# Predictions of a model fitted to DFT for materials that may not exist

1. orthorhombic SrTb2Ge2 (Cmmm, orthorhombic): ML-r2SCAN E_f -0.76 eV atom⁻¹